Rough figures, taken from calculations and perturbed at random

The nearest-neighbour configuration of an extra Si atom between lattice sites and Al on the Si sublattice in c-Si was studied in approximate HSE06 (remark: Al_Si–Si_i(+1) has rearranged away from the named sites), where its complex binding energy for total charge +1 equals 1.83 eV.